Estimated by a model fitted to DFT

monoclinic hafnia, Cu interstitial complexed with the O self-interstitial
functional: ML-estimated HSE
remark: shallow levels aren't counted
ε(-1/-3) − E_v: 5.25 eV

diamond cubic Si in Fd-3m, Ag on Si's site next to Ge on Si's site
functional: estimated HSE
remark: shallow levels aren't counted
ε(0/-1) − E_v: 0.79 eV

cubic silicon carbide in #216, diffusion of C-site Re via C vacancies, 3C, 2+ charge state
functional: ML-r²SCAN
migration barrier: 5.24 eV